{"compound": "orthorhombic Cs2CdHfS4", "space_group": "Fddd", "method": "ML-r²SCAN+rVV10", "effective mass (holes) [mₑ]": 2.2}
{"compound": "triclinic Ac2Si2S7", "space_group": "P-1", "method": "ML-r²SCAN", "effective mass (holes) [mₑ]": 2.7}
{"compound": "hexagonal Sr7Sc6Al2O19", "space_group": "P63/mmc", "method": "ML-r²SCAN", "effective mass (holes) [mₑ]": 1.9}
{"compound": "triclinic Y23Fe8SbO48", "space_group": "P1", "method": "ML-r²SCAN+U", "effective mass (holes) [mₑ]": 18}
{"compound": "tetragonal Cu16ReB15S32", "space_group": "P-4", "method": "ML-r²SCAN, averaged at 300 K, over all directions", "average hole effective mass [mₑ]": 1.7}
{"compound": "monoclinic C10H18I2O4Sn", "space_group": "C2/c", "method": "ML-r²SCAN+rVV10", "effective mass (holes) [mₑ]": 5}
{"compound": "monoclinic Bi3GaO6", "space_group": "P21/c", "method": "ML-r²SCAN", "effective mass (holes) [mₑ]": 1.8}
{"compound": "Ga4O5", "space_group": "R-3", "method": "ML-r²SCAN+U", "effective mass (holes) [mₑ]": 1.8}
{"compound": "monoclinic HgIn2SnCl4", "space_group": "C2/m", "method": "ML-r²SCAN+rVV10", "effective mass (holes) [mₑ]": 0.5}
{"compound": "triclinic ordered Ta0.25Nb0.75Ag3O4", "space_group": "P-1", "method": "ML-r²SCAN", "effective mass (holes) [mₑ]": 3}
{"compound": "monoclinic K4Rb4Bi2Ir2O11", "space_group": "P2/m", "method": "ML-r²SCAN", "effective mass (holes) [mₑ]": 9}
{"compound": "monoclinic BiGaAl2S6", "space_group": "C2/c", "method": "ML-r²SCAN+rVV10", "effective mass (holes) [mₑ]": 2.0}
{"compound": "tetragonal RaSr3Sn4O12", "space_group": "I4mm", "method": "ML-r²SCAN", "effective mass (holes) [mₑ]": 2.2}
{"compound": "rhombohedral PdIrF6", "space_group": "R-3", "method": "ML-r²SCAN", "effective mass (holes) [mₑ]": 5}
{"compound": "tetragonal AlSi2P", "space_group": "I-42d", "method": "ML-r²SCAN", "effective mass (holes) [mₑ]": 0.4}
{"compound": "Ce3Ge6N11", "space_group": "P4bm", "method": "ML-r²SCAN", "effective mass (holes) [mₑ]": 31}